# Surrogate-model predictions for possibly hypothetical materials

At the ML-r2SCAN+rVV10 level, Si₀.₆₃Y₀.₂₅Al₀.₁₂O₁.₃₇N₀.₃ glass (remark: a learned potential made the glass) shows a mass density of 3.36 g/cm3. According to ML-r2SCAN+rVV10, (ZrO₂)₀.₃₇(SiO₂)₀.₃₅(SrO)₀.₂₈ glass (remark: a learned potential made the glass) has a mass density of 4.10 g/cm3. At the ML-r2SCAN+rVV10 level, amorphous Ge47S46Te7 (remark: a learned potential made the glass) shows a mass density of 3.83 g/cm3. According to ML-r2SCAN+rVV10, Si₁₄Sb₃₀Te₅₆ glass (at.%) (remark: a learned potential made the glass) has a mass density of 5.27 g/cm3.